ML estimates for materials that may not exist:

| formula | symmetry | functional | plasma frequency [eV] |
|---|---|---|---|
| Pd4Ag3CuGa3Tm | C2/m | ML-DFT (r2SCAN) | 5.13 |
| Rh-Pd-Zn compound RhPdZn2 | Fm-3m | ML-DFT (r2SCAN) | 5.78 |
| FeRh4CuAl2 | P4/mmm | ML-DFT (r2SCAN) | 4.56 |
| Ni8Ga4AlNbZr3 | Amm2 | ML-DFT (r2SCAN) | 2.58 |
| Ca-La-Nb-In compound CaLaNbIn | P4/mbm | ML-DFT (r2SCAN) | 3.13 |
| Pt8Sc4Ca4C3N | P4/mmm | ML-DFT (r2SCAN) | 3.39 |
| Ca-In-Bi compound CaInBi | Pnma | ML-r2SCAN+rVV10 | 1.88 |
| Sc-Mg-Al-Sn compound ScMgAlSn | Pmmm | ML-DFT (r2SCAN) | 5.57 |